1. amorphous SiO2-SrO (34 mol% SrO, balance SiO2): ML-HSE06 (remark: a learned potential made the glass) estimated E_g (with band tails) 5.39 eV
2. amorphous Ge8Si21Te71: ML-HSE06 (remark: a learned potential made the glass) estimated band gap (tail states excluded) 1.55 eV
3. amorphous Ga46Ge3S26Sb25: ML-r2SCAN+D3 (remark: a learned potential made the glass) estimated band gap (tail states excluded) 1.45 eV
4. amorphous Ga12Ge9S54Si25: ML-r2SCAN+D3 (remark: a learned potential made the glass) estimated band gap (tail states excluded) 2.08 eV
5. amorphous Si0.89Mg0.08Sr0.03OxNy (N/(N+O) = 0.22): ML-r²SCAN (remark: a learned potential made the glass) estimated E_g (with band tails) 3.76 eV
6. amorphous La2O3-SiO2-Al2O3-MgO (23.8 mol% La2O3, 19.6 mol% MgO and 16.1 mol% Al2O3, balance SiO2): ML-r²SCAN (remark: a learned potential made the glass) estimated E_g (with band tails) 4.35 eV
7. amorphous Si75La16Mg9 oxide: ML-r²SCAN (remark: a learned potential made the glass) estimated E_g (with band tails) 4.45 eV
8. amorphous Si0.78Sr0.22O1.78: ML-HSE06 (remark: a learned potential made the glass) estimated E_g (with band tails) 5.42 eV
9. amorphous Al45As28Ta27 oxide: ML-HSE06 (remark: a learned potential made the glass) estimated E_g (with band tails) 4.84 eV
10. amorphous Si0.64Y0.3Ta0.06OxNy (N/(N+O) = 0.4): ML-r²SCAN (remark: a learned potential made the glass) estimated E_g (with band tails) 3.13 eV
11. amorphous Al2O3-SiO2-Y2O3-MgO (28.3 mol% Al2O3, 16.7 mol% Y2O3 and 15.9 mol% MgO, balance SiO2): ML-r²SCAN (remark: a learned potential made the glass) estimated E_g (with band tails) 4.41 eV
12. amorphous Al0.76Si0.19Ta0.05O1.645: ML-r²SCAN (remark: a learned potential made the glass) estimated E_g (with band tails) 4.20 eV
13. amorphous Ge19Se72Te9: ML-HSE06 (remark: a learned potential made the glass) estimated band gap (tail states excluded) 2.17 eV
14. amorphous Al65Si28Y7 oxide: ML-HSE06 (remark: a learned potential made the glass) estimated E_g (with band tails) 5.51 eV
15. amorphous Ge16As19Si16Se49: ML-HSE06 (remark: a learned potential made the glass) estimated band gap (tail states excluded) 2.18 eV
16. amorphous As6Ge13S81: ML-r2SCAN+D3 (remark: a learned potential made the glass) estimated band gap (tail states excluded) 2.41 eV